Estimates, from a fitted model

Columns: ML-estimated Debye temperature [K]; ML-estimated highest optical mode frequency [THz]
Ni0.1Pd0.9Te2: 209, 5.83
CsTi1.98Zr0.02SiH3O8: 413, 67.0
La0.96Sm0.04FeAsO0.85: 309, 13.3
Ge2MnSi: 418, 11.2
Ba2AlIn2Ni4As7: 261, 9.46
CuRh2Te3.84S0.16: 176, 7.90
LaSn2Pd [Cmcm]: 228, 5.56
Sr4Pd4Bi: 192, 5.09
TbV6Bi6: 226, 7.46
Mn5B2O: 559, 21.2
TiBr (titanium(I) bromide): 227, 7.90
Co9Se8: 298, 7.99
Ba0.85Ir1.6Zn2.4As12: 295, 8.40
BaHgH16Br4O8: 212, 92.7
YTlPd0.9Ni0.1 [P-62m]: 200, 5.54
CaGe6Mn6: 458, 9.76
Hf0.2496Ta0.5824B2: 647, 27.1
Zn2CuIr: 311, 6.62
ZrAuBi: 191, 5.43
Ta2V2.95Si1.05: 403, 12.5
RuZn6: 339, 7.89
Li8GeS6 [Pna21]: 423, 14.4
Au0.13Pd0.87Te2 [P-3m1]: 206, 5.54
Na2V2Sb2O [I4/mmm]: 224, 15.3
Ta0.9Nb0.1Fe1.23Te3: 183, 7.73
Sm6NbBi2: 176, 4.61
SZn2P2: 371, 13.1
CaPdGe3: 264, 7.03
YTaAsO: 304, 15.2
Gd3Co4Ga13: 323, 8.24
CaPtSn2: 221, 6.13
GeN: 433, 23.2